Estimated by a model fitted to DFT

β-gallia, defect pair of a substitutional Sc impurity at the Ga site and a substitutional Na impurity at the Ga site / ML-HSE06 hybrid DFT (remark: shallow levels aren't counted) / (0/-) acceptor level above the valence band 1.2 eV
HfZrO4 (space group Pc), Fe on Hf's site next to a vacancy of Hf, an ordered alloy / ML-predicted HSE06 hybrid DFT / binding energy (energy cost of separating the pair) for (Fe_Hf-V_Hf)′′′ formed from Fe_Hf′ + V_Hf′′ 0.09 eV
wurtzite AlN (space group P63mc), Ge on Al's site next to W on Al's site / ML-estimated HSE06 hybrid DFT / binding energy (energy cost of separating the pair) for neutral pair from neutral constituents 1.1 eV
theta-aluminium oxide, defect pair of Ni in an interstitial position and Ni in an interstitial position / surrogate HSE06 hybrid DFT (remark: shallow levels aren't counted) / (+/0) donor level above the valence band 3.72 eV
hexagonal gallium mononitride, defect pair of a substitutional Y impurity at the Ga site and a substitutional Mn impurity at the Ga site / surrogate HSE06 hybrid DFT / binding energy (energy cost of separating the pair) for EF at midgap 0.24 eV
2H-molybdenum(IV) sulfide (space group P63/mmc), defect pair of N in an interstitial position and Co in an interstitial position / estimated HSE06 hybrid DFT (remark: shallow levels aren't counted) / (2+/+) double donor level above the valence band 0.11 eV
monoclinic ZrO2 (space group P21/c), Be on Zr's site next to In on Zr's site / surrogate HSE06 hybrid DFT / binding energy (energy cost of separating the pair) for (Be_Zr-In_Zr)′′′ formed from Be_Zr′′ + In_Zr′ -0.1 eV
YOF (space group R-3m), Cd migration by the vacancy mechanism, rhombohedral, on Y's site, paired with a vacancy of Y, charge -4 / estimated r2SCAN meta-GGA / migration barrier 2.71 eV
cubic boron nitride, defect pair of Li in an interstitial position and a substitutional S impurity at the N site / surrogate HSE06 hybrid DFT / binding energy (energy cost of separating the pair) for EF at the VBM -0.92 eV
monoclinic hafnium dioxide (space group P21/c), defect pair of interstitial O and the Hf vacancy / estimated HSE06 hybrid DFT / binding energy (energy cost of separating the pair) for neutral pair from neutral constituents 1.94 eV
rutile germanium oxide, defect pair of a substitutional Ta impurity at the Ge site and a substitutional Fe impurity at the Ge site / surrogate HSE06 hybrid DFT / binding energy (energy cost of separating the pair) for neutral pair from neutral constituents 3.05 eV
diamond cubic Si (space group Fd-3m), As on Si's site next to Pd on Si's site / surrogate HSE06 hybrid DFT / binding energy (energy cost of separating the pair) for (As_Si-Pd_Si)• formed from As_Si• + Pd_Si× 0.46 eV
zinc-blende gallium monoarsenide, defect pair of a substitutional Zn impurity at the Ga site and a substitutional Hf impurity at the Ga site / surrogate HSE06 hybrid DFT / binding energy (energy cost of separating the pair) for EF at the VBM 0.32 eV
beta-trisilicon tetranitride, defect pair of a substitutional Ta impurity at the Si site and a substitutional Na impurity at the Si site / ML-HSE06 hybrid DFT / binding energy (energy cost of separating the pair) for (Na_Si-Ta_Si)• formed from Na_Si× + Ta_Si• 0.78 eV
fcc copper, diffusion of Cu-site C via Cu vacancies / surrogate r2SCAN meta-GGA / migration barrier 1.12 eV
zinc-blende gallium monophosphide, defect pair of the P vacancy and a substitutional As impurity at the Ga site / surrogate HSE06 hybrid DFT (remark: shallow levels aren't counted) / (+/0) donor level below the conduction band 1.13 eV